Estimates for ideal, clean interfaces

ML-predicted r²SCAN+rVV10 gives P6/mmm YSi2(10-11) on I4/mmm TiH2(101) a work of separation (WoS) of 1.67 J/m^2.